Estimates for ideal, clean interfaces

surrogate r2SCAN+rVV10 predicts that Au(110) deposited on Bi2O3(010) (remark: this method failed a lab check: work of separation) has a work of separation of 0.7 J/m².